Estimated by a model fitted to DFT

surrogate DFT-HSE06 predicts that C on As's site next to interstitial N in zinc-blende GaAs in F-43m (remark: shallow levels aren't counted) has a (−/2−) CTL above the VBM of 1.18 eV. ML-predicted DFT-HSE06 predicts that the Hf–Ag complex (Hf_{Zr}–Ag_{Zr}) in monoclinic ZrO₂ in P2₁/c, No. 14 (remark: shallow levels aren't counted) has a (+/0) CTL above the VBM of 0.47 eV.